Surrogate-model predictions for known or invented materials (not calculations):

crystal & symmetry & system & theory & remark & result \\
\hline
Ti$_{17}$S$_{20}$ & No. 160 & - & ML-DFT-r2SCAN & - & shear modulus 77 GPa \\
SnHPO$_3$ & No. 62 & - & ML-DFT-HSE06 & - & estimated band gap 4.42 eV \\
melt-quenched amorphous Si–Sb–Te–S (9 at.% Si, 10 at.% Sb, 40 at.% Te and 41 at.% S) & - & - & ML-r2SCAN+rVV10 & a learned potential made the glass & formation energy -0.18 eV/atom \\
Al3ZnCdGeTe6 & P-1 & - & ML-r2SCAN+rVV10 & - & bulk modulus 30.7 GPa \\
RbB3O5 & R32 & - & ML-DFT-r2SCAN & - & mean electron mass 0.60 m_e \\
Ba3TlP3 & Pnma & P vacancy & ML-r2SCAN with HSE06 band edges & further charges may be stable & transition level above valence band (+1/0) 0.93 eV \\
CrPS$_4$ & No. 225 & - & ML-r2SCAN+rVV10 & - & bulk modulus 34.4 GPa \\
(103)-oriented Ni$_3$Ge$_2$PdPt surface & No. 139 & - & ML-RPBE & - & adsorption energy of COOH by RPBE -0.74 eV \\